formula  space group  system  method  remark  result
Hf2Sc18AsSe12S3  P-31m  -  ML-r²SCAN+rVV10  -  K$_0$ 96 GPa
Al$_6$V$_6$Ni$_3$Ag$_{10}$Rh$_{27}$  P4/mmm  (102) surface plane  ML-DFT (r2SCAN)  -  E$_{vac}$ − E$_F$ 4.6 eV
In$_{0.6875}$Ga$_{0.3125}$As$_{0.1875}$P$_{0.8125}$/Al$_x$Ga$_{1-x}$As (x = 0.75) heterostructure (substrate: AlP(001))  -  -  ML-HSE06 + spin-orbit coupling  this method failed a lab check  conduction-band edge of the second layer above that of the first layer 0.1 eV
Ir (001)/NaCl (001) interface  -  -  ML-r²SCAN+rVV10 with HSE06 band edges  -  electron injection barrier 3.2 eV
YZrF7  P21  -  ML-DFT (r2SCAN)  -  effective mass of electrons 5 m₀
P63/mmc Nb2GaC(0001) on P-4m2 InGaAs2(100) [zincblende (110)]  -  -  ML-r²SCAN+rVV10 with HSE06 band edges  this method failed a lab check  electron injection barrier -0.2 eV
Cu$_2$SiS$_3$ (010) on AlAs (110)  -  -  ML-r²SCAN+rVV10  this method failed a lab check  separation work 1.1 J/m²
Cs2KRb3I6  P1, No. 1  -  ML-G0W0 with spin-orbit coupling  -  predicted energy band gap 6.1 eV
TiSe$_2$ (0001) on WS$_2$ (0001), lattice match 2  -  -  ML-r²SCAN+rVV10  this method failed a lab check  separation work 0.3 J/m²
SrFeO$_3$ (strontium ferrate(IV))  P6$_3$/mmc  (10-10) surface plane  ML-DFT (r2SCAN)  -  γ$_{surf}$ 0.9 J/m²
Sb$_2$Te$_2$S  Pnma  -  ML-hybrid DFT (HSE06)  -  electronic dielectric constant 24
BaHf/a-HfSiO$_4$ interface  -  -  ML-DFT (r2SCAN)  a learned potential made the glass  work of separation with slabs frozen at the interface geometry 2.3 J/m²
Cu2SeS  P41212  -  ML-DFT (r2SCAN)  -  E$_f$ -0.2 eV atom⁻¹
amorphous aluminum hafnium oxynitride (Al$_{0.74}$Hf$_{0.26}$O$_{0.296}$N$_{0.889}$)  -  -  ML-r²SCAN+rVV10  a learned potential made the glass  energy of formation -1.9 eV atom⁻¹
In (101)/KBr (110) interface  -  -  ML-r²SCAN+rVV10 with HSE06 band edges  -  electron injection barrier 2.2 eV
Sm10S19  P42/n  (130) surface, from the bulk band edges  ML-DFT (r2SCAN)  4f levels left out  ionization energy 4.8 eV
As4(P2Se6)3  P21/c  -  ML-r²SCAN+rVV10  -  effective mass of electrons 1.2 m₀
CdSb$_2$OsBr$_3$F$_{13}$  C2  -  ML-r²SCAN+rVV10  -  m$_h$* 14 m₀
stack of two SnTe$_2$ monolayers  -  -  ML-r²SCAN+rVV10  this method failed a lab check  interfacial work of separation 0.32 J/m²
InAs$_{1-x}$P$_x$ (x = 0.5)/In$_{0.6875}$Al$_{0.3125}$As$_{0.75}$Sb$_{0.25}$ heterostructure (substrate: InP(001))  -  -  ML-HSE06 + spin-orbit coupling  this method failed a lab check  valence-band edge of the first layer above that of the second layer -0.4 eV
NiAu2  P4/mmm  (100) surface  ML-RPBE  -  RPBE E$_{ad}$(OH) 0.7 eV
CoSi$_2$ (111) on cubic CsPbBr$_3$ (100)  -  -  ML-r²SCAN+rVV10 with HSE06 band edges  this method failed a lab check  electron injection barrier 0.9 eV
BP (111)A/Bi$_2$TeO$_5$ (100) heterojunction  -  -  ML-r²SCAN+rVV10 with HSE06 band edges  -  valence-band edge of the film above that of the substrate 1.3 eV
PdF$_4$ (100)/HgCdO$_2$ (100) heterojunction  -  -  ML-r²SCAN+rVV10 with HSE06 band edges  -  valence-band edge of the film above that of the substrate -1.3 eV